## RbDyO2 (space group R-3m, #166), Fe atom occupying a Dy lattice site
ML-r2SCAN with HSE06 band edges results
remark: further charges may be stable; 4f levels left out
(+/0) charge transition level above the VBM: 1.21 eV